Rough figures, taken from calculations and perturbed at random.

The table lists the approximate r2SCAN upper bound on the migration barrier (in all three dimensions) for Ni migration by the vacancy mechanism in BeO (P63mc, wurtzite, on Be's site, paired with a vacancy of Be, charge -2, unpaired electrons: 2) as about 1.83 eV.
The migration barrier (along [0 0 1]) for Cr migration by the interstitial mechanism in TiO2 (P42/mnm, rutile, charge +3, unpaired electrons: 3) (remark: By the program's test, r2SCAN's top is a crossing of two electronic states, and not a smooth saddle), according to approximate r2SCAN, is about 1.71 eV.
The table lists the approximate HSE06 migration barrier (in all three dimensions) for N_i migration in Cu2O (Pn-3m, no. 224, cuprite, -1 charge state) (remark: At the lowest form the closed shell isn't the lowest electronic state; In HSE06 the form with 2 unpaired electrons is 0.26 eV lower, and its own barrier is 1.32 eV) as about 1.38 eV.
In approximate r2SCAN with HSE06 band edges, the hole barrier associated with Ta2Se on AlN(10-10) (remark: this method failed its lab check) is 3.53 eV.
Approximate r2SCAN puts the segregation energy (from the interior of Si0.5Ge0.5) for N_Ge or N_Si at the Si0.5Ge0.5/Si(111) interface (1.95×10¹⁴ per cm²) (remark: another sort of site lies lower; the alloy is an ordered stand-in) at about -0.22 eV.
Evaluating the energy relative to the main interface site (in place of Ga, in the third atomic layer of GaN) for Al- or Ga-site In at the AlN-on-GaN(0001) interface (2.85×10¹⁴ per cm²) with approximate HSE06 gives about 0.1 eV.
Approximate r2SCAN puts the migration barrier (in all three dimensions) for Sn_i migration in CaF2 (Fm-3m, no. 225, fluorite-type, neutral) (remark: r2SCAN's barrier changed by -0.34 eV from the smaller supercell to the larger, so it may not be converged in the cell's size) at about 1.0 eV.
The approximate HSE06 result for the binding energy (positive if they attract) (between neutral defects) of Ge on Si's site next to interstitial H in diamond cubic Si (Fd-3m) is -0.3 eV.
Next is Ge on (001)-oriented Si0.25Ge0.75 with Sn occupying Ge or Si lattice sites at the interface (1.59×10¹⁴ per cm²) (remark: the alloy is an ordered stand-in), where approximate r2SCAN puts the partition energy (inside Ge less inside Si0.25Ge0.75) at about 0.00 eV.
Next is a film of titanium disilicide (111) [Fddd] on AlInP2(100) [zincblende (110)] (remark: this method failed a lab check: a barrier's change between two metals on one substrate), where approximate r2SCAN+rVV10 with HSE06 band edges puts the hole barrier at about 1.20 eV.
The approximate r2SCAN binding energy (positive if they attract) (Sn_C(0) + H_i(-1) → Sn_C–H_i(-1)) for a complex of Sn at a substitutional site and an interstitial H atom in diamond (C) is 0.2 eV.
As for C_Ge or C_Si at the Si0.5Ge0.5/Si(111) interface (1.95×10¹⁴ per cm²) (remark: the alloy is an ordered stand-in), the segregation energy (from the interior of Si0.5Ge0.5) with approximate HSE06 comes out at -0.1 eV.
If approximate HSE06 is used for a complex of an Al dopant on a Si site and a N dopant on an O site in quartz (SiO2) (P3_221, no. 154), the resulting transition level below conduction band (0/-1) is about 4.8 eV.
If approximate HSE06 is used for Al on Si's site next to P on Si's site in 3C-SiC (F-43m) (remark: Al_Si(0) may not be converged), the resulting binding energy (positive if they attract) (between neutral defects) is 2.20 eV.
Approximate r2SCAN | F_i migration in SiC (P6_3mc, no. 186, 4H, +1 charge state) | upper bound on the migration barrier (in all three dimensions) | about 2.92 eV
In approximate r2SCAN, the free energy of segregation to grain boundaries associated with a solid solution of magnesium in rhodium at a temperature of 600 K is about -0.7 eV.
The approximate r2SCAN lowest energy found relative to the nearest pair (charge +1, 4.5 Å apart) for a complex of a Ge dopant on a Ga site and an In dopant on a Ga site in GaN is 0.15 eV.
In the case of the N-doped Co Σ11(113) GB (interstitial site 1), the segregation energy per defect from approximate r2SCAN (Ansatz, relaxing) is about -0.1 eV.
